BaSr3Hf4S12 (C2) was studied in ML-r2SCAN+rVV10, where its effective mass of electrons equals 0.5 mₑ.
Within ML-r2SCAN+rVV10, Cs6Rb4BeAg9P7 (P-1) is found to have an effective mass of electrons of 0.5 mₑ.
Sc2TiGe2Te (Pmmn) was studied in ML-r²SCAN, where its predicted electronic band gap equals 0.0 eV.
Se_i in monoclinic Ag2Hg4GeTeSe6 (Cc) (in the growth that favours it most) was studied in ML-r2SCAN+rVV10 with HSE06 band edges (remark: further charges may be stable), where its defect formation energy with EF halfway between the VBM and CBM equals 1.1 eV.
the GaAs0.1875Sb0.8125/AlAs heterojunction, coherently strained to (001)-oriented GaAs was studied in ML-HSE06 + spin-orbit coupling (remark: this method failed a lab check), where its hole barrier from GaAs0.1875Sb0.8125 into AlAs equals 1.6 eV.
Within ML-r2SCAN+rVV10, monoclinic Ba8Tb5ThAs8 (C2/m) (remark: 4f levels left out) is found to have a predicted electronic band gap of 0.0 eV.
amorphous As26Mg32S6Se36 was studied in ML-r2SCAN+rVV10 (remark: a learned potential made the glass), where its E equals 38 GPa.
ZnMg2OTe2 (Pmmn) was studied in ML-r2SCAN+rVV10, where its ΔEf equals -1.4 eV/atom.
the In0.25Ga0.75As0.875Sb0.125/Hg0.4375Cd0.1875Mg0.375Se heterojunction, coherently strained to (110)-oriented InP was studied in ML-HSE06 + spin-orbit coupling (remark: this method failed a lab check), where its electron barrier from In0.25Ga0.75As0.875Sb0.125 into Hg0.4375Cd0.1875Mg0.375Se equals -0.1 eV.
Within ML-r2SCAN+rVV10 with HSE06 band edges, the V3B4(001)/CaO(100) contact (remark: this method failed a lab check) is found to have an Ec − EF at the interface of 0.9 eV.
AlGe2Bi5As (P4mm) was studied in ML-r²SCAN, where its average linear thermal expansion coefficient at room temperature equals 14 10⁻⁶/K.
(B,Be)Ox-inserted amorphous SiO2/HfO2 (inserted cations: 75% B, 25% Be) was studied in ML-r²SCAN (remark: a learned potential made the glass; this method failed a lab check; the HfO2 is largely crystalline), where its change in threshold voltage equals -0.05 V.
Within ML-r2SCAN+U and HSE06, orthorhombic Mn2Bi2O7 (Cmm2) is found to have an ε(0) of 46.
Within ML-r2SCAN+rVV10, triclinic BaPa2S6 (P1) is found to have an effective mass of electrons of 9 mₑ.
cubic Sm2MgSe4 (Fd-3m) was studied in ML-r²SCAN (remark: without LO-TO splitting), where its highest-frequency Γ mode without LO–TO splitting equals 253 cm⁻¹.
amorphous Mo55Hf25Zr20 oxynitride with 15% N was studied in ML-r²SCAN (remark: a learned potential made the glass), where its low-frequency dielectric constant equals 19.